Machine-learning estimates, not calculations

θ-Al2O3, Mg_Al-K_i complex by ML-HSE06 -> energy lowering upon pairing, Mg_Al(0) + K_i(+1) → Mg_Al–K_i(+1) 0.43 eV
polar orthorhombic HfO2, Si_O substitution next to interstitial Ni by ML-estimated HSE06 -> binding energy for Si_O(-2) + Ni_i(-2) → Si_O–Ni_i(-4) 0.48 eV
4H-SiC (P63mc), single Cl atom replacing Si as a nearest neighbour of I substituting for Si by ML-HSE06 -> complex binding energy for total charge +4 -0.52 eV
c-silicon, complex of Sb on a lattice site and a vanadium interstitial by ML-HSE06 -> binding energy (positive if they attract) (Sb_Si(+1) + vanadium_i(+1) → Sb_Si–vanadium_i(+2)) -0.2 eV
wurtzite GaN, Sn_Ga-Ni_i complex by ML-estimated HSE06 -> energy lowering upon pairing, Sn_Ga(+1) + Ni_i(+2) → Sn_Ga–Ni_i(+3) -1.28 eV
monoclinic Ga2O3, nearest-neighbor pair of interstitial O and an extra, interstitial Cu atom by estimated HSE06 -> binding energy (positive if they attract) (Fermi level at the conduction band's bottom) 1.42 eV